These calculated values have been blurred a little, so none is exact.

The predicted metastable (2−/3−) defect level below the bottom of the conduction band for Al on Ti's site next to Mg on Ti's site in anatase TiO2 (I41/amd), using approximate hybrid DFT (HSE06), is 2.56 eV.
Approximate hybrid DFT (HSE06) puts the migration barrier within the (0 0 1) plane for diffusion of interstitial N in 4H-carborundum (q=-1) at about 2.46 eV.
As for the Si0.5Ge0.5/Si(001) heterostructure with an interfacial Ge or Si atom replaced by B (1.69×10¹⁴ cm⁻²) (remark: the alloy is an ordered stand-in), the energy change on moving the impurity from the main interface site to a substitutional site in the silicon interior with approximate DFT (r2SCAN) comes out at 0.18 eV.
Approximate r2SCAN+rVV10 with HSE06 band edges ΦBp for a Ta2Se(001) (P4/nmm) contact on ZnSb(010) (Pbca) (remark: this method failed a lab check: a barrier's change between two metals on one substrate): about 0.71 eV.
With the approximate HSE06+SOC functional, the CBM of Ge relative to AlAs0.9375P0.0625 for the junction between AlAsP (P content 6.25%) and Ge, (110) orientation, at the in-plane lattice constant of Ge (remark: this method failed a lab check: barrier for electrons) works out to about 0.0 eV.
In approximate DFT (r2SCAN), the migration barrier in all three dimensions associated with diffusion of interstitial Pd in rhombohedral lithium metatantalate (q=+2, unpaired electrons: 2) (remark: If the spin changes on the way, to 0 unpaired electrons, the barrier in r2SCAN could be as low as 1.75 eV; If the spin changes on the way, to 0 unpaired electrons, the barrier in HSE06 could be as low as 1.71 eV) is about 1.80 eV.
Here the binding energy Eb (positive means attraction) for neutral pair from neutral constituents for Y on Al's site next to a vacancy of Al in α-Al2O3 (R-3c) (remark: Y_Al–v_Al can rearrange into a lower defect; v_Al can rearrange into a lower defect) is given by approximate hybrid DFT (HSE06) as about 1.43 eV.
With exchange and correlation described by approximate DFT (r2SCAN), the substitutional impurity energy on the gallium site in the bulk region of GaAs, referenced to the principal interface site for indium substituted for aluminum or gallium at the interface between AlAs and the GaAs(001) substrate (1.56×10¹⁴ cm⁻²) is about 0.00 eV.
Approximate hybrid DFT (HSE06) | the Al-F pair (Al_Ti–F_O) in anatase titanium(IV) oxide (I41/amd, No. 141) | binding energy Eb (positive means attraction) for neutral pair from neutral constituents | 2.77 eV
If approximate DFT (r2SCAN) is used for Be in place of Ge or Si at the interface of Si0.5Ge0.5 on Si(001) (1.69×10¹⁴ per cm²) (remark: the alloy is an ordered stand-in), the resulting partition energy ΔE_part (Si0.5Ge0.5 − Si) is -0.59 eV.
The approximate hybrid DFT (HSE06) prediction for the binding energy Eb (positive means attraction) for neutral pair from neutral constituents of the Au-P pair (Au_Si–P_Si) in elemental silicon-I is about 1.05 eV.
Estimated lowest calculated energy vs. the NN pair (charge +2, separation 5.67 Å) for the Cl-Cl pair (Cl_Se–Cl_Se) in zinc-blende ZnSe (approximate DFT (r2SCAN)): -0.04 eV.
